At the ML-r²SCAN+rVV10 level, the (21-30) surface plane of MgTe (magnesium telluride) (P63cm) (from the bulk band edges) shows a valence band maximum below the vacuum level of 6.20 eV. At the ML model of a learned potential level, melt-quenched amorphous Te63Sb37 shows a ρ_mass of 6.06 g/cm³. At the ML-r²SCANh level, Zn2Ti3O8 (C2/m) (remark: without LO-TO splitting) shows a highest phonon wavenumber at q = 0 (without LO–TO splitting) of 730 1/cm. At the ML-r2SCAN level, Bi3O7V (010) (P-1) (from the bulk band edges) shows a valence band maximum below the vacuum level of 5.68 eV. At the ML-r²SCAN+rVV10 level, the WSi2N4 monolayer/RhTe2 interface shows an unrelaxed work of separation W_sep of 0.29 J m-2. At the ML-r2SCAN level, Sn and C on each other's sites in Sc6Sn2C (Fm-3m) (charge: 0) shows an energy required to interchange two atoms on nearby lattice sites of 4.08 eV. At the ML-r2SCAN level, CoCrPrSi2 (021) (Cmme) shows an E_vac − E_F of 3.92 eV. According to ML-r²SCAN with hybrid band edges, a-Lu0.7Y0.3S0.91N0.39 deposited on GaN (remark: a learned potential made the glass; this method failed a lab check) has an electron injection barrier of 0.74 eV. At the ML-r²SCAN with HSE06 band edges level, Sr vacancy in SrAg2V4O12 (P4/nbm) (remark: further charges may be stable) shows a (+/0) donor level above the valence band of 0.46 eV. According to ML-r2SCAN, AlGaSn (11-2) (P21/m) has an E_surf of 0.48 J m-2. At the ML-r²SCAN+rVV10 with HSE06 band edges level, P on the S site (P_S) in WS2 (tungsten disulphide) (R3m) (at the chemical potential limit most favorable to the defect) (remark: further charges may be stable) shows a formation energy ΔE_f with the Fermi level at the center of the bandgap of 0.36 eV. At the ML-r2SCAN level, Mo2O11P2 (Pnma) shows a formation enthalpy of -2.18 eV/atom. At the ML-r²SCAN+rVV10 level, GeNiSe4 (P2/m) shows an estimated band gap E_g of 0.00 eV. At the ML-r²SCAN+U and HSE06 level, Ni(BF4)F (C2/c) shows an ε_s of 3.84. At the ML-r2SCAN level, S5SiSr2Zn (Pnma) shows a formation enthalpy of -1.59 eV/atom. According to ML-r2SCAN, InTe4Ti2 (C2/m) has a Drude plasma energy ħΩ_p of 1.90 eV.